A fitted model's guesses for possibly hypothetical materials:

| crystal | space group | case | method | E_form [eV] |
|---|---|---|---|---|
| Pd5ZrBa8 | I-4 | neutral barium-site vacancy (V_Ba), at the Ba-rich extreme | ML-r2SCAN | 1.16 |
| ordered Zr0.25Ti0.75Fe | P4/mmm | neutral titanium-site vacancy (V_Ti), at the Ti-rich extreme | ML-r2SCAN | 2.84 |
| RuUSi | Pnma | neutral silicon-site vacancy (V_Si), at the Si-rich extreme | ML-r2SCAN | 3.31 |
| NbZrN | P4/nmm | neutral nitrogen-site vacancy (V_N), at the N-rich extreme | ML-r2SCAN | 3.82 |
| Mg3Er4Si2 | Cmmm | neutral erbium-site vacancy (V_Er), at the Er-rich extreme | ML-r2SCAN | 2.19 |
| Mn5KGe3 | I4/mmm | neutral potassium-site vacancy (V_K), at the K-rich extreme | ML-r2SCAN | 1.48 |
| Mo2MgO6 | P42/mnm | neutral oxygen-site vacancy (V_O), at the O-rich extreme | ML-r2SCAN | 4.45 |
| NaAg | Pnma | neutral sodium-site vacancy (V_Na), at the Na-rich extreme | ML-r2SCAN | 0.87 |